amorphous Si52C33H15 at 1.983 g/cm³
functional: ML-r²SCAN+rVV10
remark: a learned potential made the glass
tensile modulus: 99 GPa

YCsSnBr6 (R-3m)
functional: ML-r²SCAN+rVV10
m_h: 4.8 mₑ

Hf2InNi2Sb (I-42d, No. 122)
functional: ML-r²SCAN
estimated bandgap energy: 0.47 eV

amorphous Sc80Si15Lu5 oxynitride with 11% N
functional: ML-r²SCAN+rVV10
remark: a learned potential made the glass
energy of formation ΔE_f: -3.42 eV per atom

Al2GeMgN4 (I-42m, No. 121), H_i
functional: an ML model of the study of a defect (r²SCAN, against HSE06's band edges, with one trapped carrier's self-interaction removed)
remark: further charges may be stable
E_form (mid-gap Fermi level, growth conditions favoring the defect): 1.58 eV

Ag2HgS3SeSi (1 1 0) (Cm, No. 8)
functional: ML-r²SCAN
specific surface energy: 0.29 J m-2

melt-quenched amorphous Zn0.41N0.3H0.29 (2.468 g/cm3)
functional: ML-r²SCAN+rVV10
remark: a learned potential made the glass
energy of formation ΔE_f: -0.13 eV per atom

Si0.15625Ge0.84375/Si0.46875Ge0.53125 on Ge(001)
functional: ML-HSE06 + SOC
remark: this method failed a lab check
valence band offset of Si0.15625Ge0.84375 with respect to Si0.46875Ge0.53125: 0.17 eV

C6H12N2O5S (P-1, No. 2)
functional: ML-HSE
estimated bandgap energy: 5.09 eV

melt-quenched amorphous Zr0.41Ti0.29Hf0.19Ta0.11O2.05
functional: ML-r²SCAN with HSE06's shift
remark: a learned potential made the glass; this method failed a lab check
estimated Tauc gap: 4.37 eV

InO3Sr (Pm-3m, No. 221)
functional: ML-r²SCAN, quasi-harmonic to first order
α_V/3 at 300 K (r2SCAN): 14.7 ppm/K

CaCoMg14O16 (Fmm2, No. 42)
functional: ML-r²SCAN+U
m_h: 11.8 mₑ

V3Sn2 (Cmm2)
functional: ML-r²SCAN
estimated bandgap energy: 0.00 eV

La2ZnSi3AsPd5 (P4mm)
functional: ML-r²SCAN
plasma energy ħω_p: 4.51 eV

Fm-3m CaS(100)/Fm-3m SnF3(100) junction, lattice match 2
functional: ML-r²SCAN+rVV10
remark: this method failed a lab check
work of separation W_sep: 0.68 J m-2

Ge6H24N4S8 (P-1)
functional: ML-r²SCAN+rVV10
m_h: 3.3 mₑ

AuCuNiZn (Pmmm, No. 47)
functional: ML-r²SCAN
formation energy from the elements: -0.14 eV per atom

Fm-3m PbS(110) deposited on P-4m2 InGaSb2(100) [zincblende (110)]
functional: ML-r²SCAN+rVV10 with HSE06 band edges
valence band offset of PbS with respect to InGaSb2: -0.63 eV

Ce3InS6 (P21212, No. 18)
functional: ML-rev-vdW-DF2
estimated bandgap energy: 0.00 eV

MgS0.9375Se0.0625/Zn0.5Cd0.5Se on InP(001)
functional: ML-HSE06 + SOC
remark: this method failed a lab check
valence band offset of MgS0.9375Se0.0625 with respect to Zn0.5Cd0.5Se: -1.24 eV

InO2Ti3 (P63/mmc, No. 194)
functional: ML-HSE
estimated bandgap energy: 0.00 eV

In0.125Al0.375Ga0.5As0.1875Sb0.8125/In0.5Al0.5Sb heterostructure, strained to InAs (110)
functional: ML-HSE06 + SOC
remark: this method failed a lab check
valence band offset of In0.125Al0.375Ga0.5As0.1875Sb0.8125 with respect to In0.5Al0.5Sb: -0.22 eV

Dy2Pt3Si5 (Ibam, No. 72)
functional: ML-r²SCAN
plasma energy ħω_p: 3.05 eV

melt-quenched amorphous Ti0.36In0.35Al0.29O1.68
functional: ML-r²SCAN with HSE06's shift
remark: a learned potential made the glass; this method failed a lab check
estimated Tauc gap: 4.11 eV